Surrogate-model predictions for real and hypothetical materials (not first-principles results).

Formula  Method  Remark  Unrelaxed W_sep [J/m^2]
Ba3Ni/a-Al2O3 gate stack  ML-DFT-r2SCAN  a learned potential made the glass  2.2